{"formula": "SnSr2Se3", "sg": "Immm", "case": "interchange of one Se atom and one Sr atom, charge: 0", "xc": "ML-r2SCAN+rVV10", "antisite pair formation energy (nearby sites) [eV]": 5.8}
{"formula": "GaCaC3", "sg": "P6/mmm", "case": "interchange of one Ga atom and one Ca atom, charge: 0", "xc": "ML-DFT-r2SCAN", "antisite pair formation energy (nearby sites) [eV]": 4.3}
{"formula": "Ca3As3Pd8", "sg": "Pm-3m", "case": "interchange of one Ca atom and one Pd atom, charge: 0", "xc": "ML-DFT-r2SCAN", "antisite pair formation energy (nearby sites) [eV]": 1.8}
{"formula": "Ga2Mg3Ba", "sg": "C2/m", "case": "interchange of one Ga atom and one Ba atom, charge: 0", "xc": "ML-DFT-r2SCAN", "antisite pair formation energy (nearby sites) [eV]": 2.6}
{"formula": "MgPt2Zn", "sg": "Fm-3m", "case": "Mg and Zn on each other's sites, charge: 0", "xc": "ML-DFT-r2SCAN", "antisite pair formation energy (nearby sites) [eV]": 0.2}
{"formula": "Au3Sn2", "sg": "P-3m1", "case": "Au and Sn on each other's sites, charge: 0", "xc": "ML-DFT-r2SCAN", "antisite pair formation energy (nearby sites) [eV]": 0.6}
{"formula": "NiZnSr3O6", "sg": "C2/c", "case": "interchange of one Sr atom and one Zn atom, charge: 0", "xc": "ML-r2SCAN+U", "antisite pair formation energy (nearby sites) [eV]": 2.7}
{"formula": "MgV2O4", "sg": "P21/c", "case": "Mg and V on each other's sites, charge: 0", "xc": "ML-r2SCAN+U", "antisite pair formation energy (nearby sites) [eV]": 0.8}
{"formula": "CoYSrO4", "sg": "I4mm", "case": "interchange of one Y atom and one Sr atom, charge: 0", "xc": "ML-r2SCAN+U", "antisite pair formation energy (nearby sites) [eV]": 0.5}
{"formula": "ordered Mg0.5Zn0.5Te", "sg": "R3m", "case": "interchange of one Mg atom and one Zn atom, charge: 0", "xc": "ML-r2SCAN+rVV10", "antisite pair formation energy (nearby sites) [eV]": -0.1}
{"formula": "Cu3Hf3C5", "sg": "P63/mmc", "case": "interchange of one Cu atom and one Hf atom, charge: 0", "xc": "ML-DFT-r2SCAN", "antisite pair formation energy (nearby sites) [eV]": 3.2}
{"formula": "W4PdSe8", "sg": "F-43m", "case": "interchange of one Pd atom and one W atom, charge: 0", "xc": "ML-DFT-r2SCAN", "antisite pair formation energy (nearby sites) [eV]": 2.4}